At the ML-r²SCAN+rVV10 with HSE06 band edges level, Ir(111)/InTaO<sub>4</sub>(010) shows an electron barrier of 2.0 eV. At the ML-r²SCAN+rVV10 level, the (1-10) face of Ce<sub>3</sub>Ge<sub>2</sub>O [No. 2] shows a work function of 2.9 eV. At the ML-r²SCAN+rVV10 level, amorphous As15S26Se59 (remark: a learned potential made the glass) shows a density of 3.7 g/cm³. At the ML-DFT-HSE06 level, Ta<sub>2</sub>O<sub>4</sub>(CO<sub>3</sub>) [No. 15] shows an estimated band gap of 4.3 eV.